Machine-learning estimates, not calculations

Cu3Au(100) [Pm-3m]/Sb2Te(0001) [P-3m1] by surrogate r2SCAN+rVV10 => work of separation 1.44 J/m²
LaRu2(111) [Fd-3m]/WC(10-10) [P-6m2] by surrogate r2SCAN+rVV10 => work of separation 3.34 J/m²